These calculated values have been blurred a little, so none is exact.

For a system consisting of Be on B's site next to O on N's site in h-BN (P63/mmc), the approximate DFT (r2SCAN) lowest energy found relative to the nearest pair (charge 0, 2.89 Å apart) is about 1.3 eV.
Our approximate r2SCAN+rVV10 estimate of the work of separation for Pnma Ir3Si4(100) on P63/mmc Ti(10-11) is 4.3 J/m².
For Bi_Ge or Bi_Si at the Si0.75Ge0.25/Si(110) interface (0.6×10¹⁴ per cm²) (remark: the alloy is an ordered stand-in), the segregation energy (from the interior of Si0.75Ge0.25) expected from approximate DFT (r2SCAN) is about 0.09 eV.
For the shift of the electron barrier of silicon contacted by amorphous Ti0.50Si0.50 (sample 3) with B in place of Si at site 1 of plane 5 (4 neighboring Si atoms), approximate r2SCAN (VASP, relaxed, k points: 6) yields about 0.96 eV.
Approximate DFT (r2SCAN) | the complex formed by a calcium-for-zirconium substitution and an oxygen vacancy in baddeleyite (ZrO2) | lowest energy found relative to the nearest pair (charge 0, 4.57 Å apart) | about 0.81 eV
We consider NiAl(110)/Zr-terminated ZrB2(0001), for which the approximate r2SCAN+rVV10 work of separation is about 4.5 J/m².
Density functional theory with approximate r2SCAN (VASP, relaxed) puts the shift of the electron barrier for the a-Ti0.33(Si,Ge)0.67/Si0.5Ge0.5 junction (sample 2) with one Ge atom of the amorphous film (site 9, next to 7 Ti and 1 Si) replaced by B at about -0.1 eV.
For a system consisting of gallium-vacancy-assisted migration of gallium-site magnesium in β-Ga2O3 (-4 charge state) (remark: The guest and the vacancy have formal charges of one sign, so they may repel, and be kept together only by the definition), the approximate DFT (r2SCAN) top of the highest hop in which the guest moves is about 1.92 eV.
System: the complex formed by a silicon-for-hafnium substitution and a hafnium vacancy in ordered Hf0.5Zr0.5O2 (Pc, monoclinic, an ordered alloy) (remark: the host may rearrange around Si_Hf–v_Hf(-1); Si_Hf–v_Hf(-4) may not be converged); functional: approximate hybrid DFT (HSE06); transition level below conduction band (-1/-4): about 3.7 eV.
If approximate r2SCAN+rVV10 is used for a cubic Ca3PN(110)/cubic C(111) stack, the resulting work of separation is 1.87 J/m².
At the approximate DFT (r2SCAN) level, the upper bound on the migration barrier (in all three dimensions) for titanium interstitial migration in orthorhombic YF3 (+2 charge state, unpaired electrons: 2) is 2.11 eV.
The approximate r2SCAN+rVV10 with HSE06 band edges hole barrier for a film of TaN(10-10) (P-62m) on orthorhombic BaB2Se6(001) (remark: this method failed a lab check: a barrier's change between two metals on one substrate) is about 1.83 eV.
For the complex formed by a nitrogen-for-oxygen substitution and a gallium vacancy in InGaZnO4 (P2/m, monoclinic, an ordered alloy) (remark: the host may rearrange around N_O–v_Ga(0)), the transition level below conduction band (0/-3) expected from approximate hybrid DFT (HSE06) is 0.11 eV.
Question: For Al in place of Ga or In at the interface of In0.25Ga0.75N on GaN(0001) (2.85×10¹⁴ per cm²), what is the segregation energy (from the interior of GaN) in approximate hybrid DFT (HSE06)? Answer: about 0.00 eV.
The predicted hole barrier from the lower sheet into the upper for In2Se3-oct/GeH bilayer (remark: unreliable, as it has next to no gap; this method failed a lab check: barrier for holes), using approximate r2SCAN+rVV10 with HSE06 band edges, is 1.1 eV.
